Rough figures, taken from calculations and perturbed at random.

If approximate r2SCAN is used for crystalline Ni3Ti on amorphous HfO2 (remark: a learned potential made the glass), the resulting unrelaxed W_sep is 3.08 J/m².
As for the Mn_Ga–O_N complex in alpha-GaN, the association energy for Mn_Ga[0] + O_N[+] → (Mn_Ga-O_N)[+] (positive means attraction) with approximate HSE06 comes out at about 0.5 eV.
The approximate r2SCAN+rVV10 with HSE06 band edges prediction for the conduction band offset of the top layer with respect to the bottom layer of MoTe2/MoO3 bilayer (remark: unreliable, as it has next to no gap) is 0.87 eV.
The approximate r2SCAN with HSE06 band edges data give the Schottky barrier height for electrons for Ni2Ga3 on AlP(001) (remark: this method failed its lab check) as about 0.60 eV.
This section concerns Au on ZnO(000-1) (remark: this method failed its lab check), whose Schottky barrier height for holes in approximate r2SCAN with HSE06 band edges is about 1.34 eV.
The approximate r2SCAN (VASP, relaxed) number for the E_seg (bulk → site) of selenium incorporated in the film on the silicon site surrounded by 8 titanium and 1 silicon atoms (site 8) in sample 7 of silicon contacted with amorphous Ti0.50Si0.50 is -1.67 eV.
Modelling Cu migration by the vacancy mechanism in Ta (Im-3m, bcc, on Ta's site, paired with a vacancy of Ta) with approximate r2SCAN, one finds that the vacancy formation energy is about 3.13 eV.
Going by approximate r2SCAN, the (−/2−) double acceptor level above the valence band for the F_S–V_Mo complex in 2H-MoS2 (P63/mmc, no. 194) should be 0.39 eV.
The unrelaxed work of adhesion obtained with approximate r2SCAN+rVV10 for monolayer MoSi2N4 on ZrSiS is about 0.0 J/m².
According to approximate r2SCAN+rVV10 with HSE06 band edges, the valence band offset of the bottom layer with respect to the top layer for HfS3 on WSSe (remark: this method failed a lab check: barrier for holes) equals about 1.27 eV.
For N diffusing interstitially in orthorhombic HfO2 (Pca21, no. 29, polar orthorhombic, charge state -3) (remark: r2SCAN's barrier changed by -0.35 eV from the smaller supercell to the larger, so it may not be converged in the cell's size), the diffusion barrier in the (0 1 0) plane (upper limit) expected from approximate r2SCAN is about 1.62 eV.
We report the approximate r2SCAN+rVV10 with HSE06 band edges valence band offset of the film with respect to the substrate for F-43m BeTe(110) on F-43m YPtSb(110) as about -1.15 eV.
Modelling GeI2/BiTeBr bilayer with approximate r2SCAN+rVV10 with HSE06 band edges, one finds that the conduction band offset of the top layer with respect to the bottom layer is about 1.6 eV.
According to approximate r2SCAN+rVV10 with HSE06 band edges, the valence band offset of the bottom layer with respect to the top layer for MoSSe/GaGeTe bilayer (remark: this method failed a lab check: barrier for holes) equals about 0.0 eV.
Checked the approximate LDA (Quantum ESPRESSO, on a learned potential's structure, mesh ang: 48) mean segregation energy ΔE_seg per point defect for a Σ = 3 (111) boundary in iridium with one P_Ir per 3× cell at the site of large free volume and got about -0.1 eV.
If approximate HSE06 is used for the C_O–H_i complex in monoclinic ZrO2 (P21/c, no. 14), the resulting metastable (4+/3+) transition level above the valence band is 1.59 eV.
Note on Sn in a void of the film (site 1, with 2 Ti and 8 Si as neighbours) at a contact of amorphous Ti0.33Si0.67 on Si, sample 1: ΔΦ_Bn with approximate r2SCAN (Ansatz, on VASP's structure, spin orbit: False) is 0.05 eV.
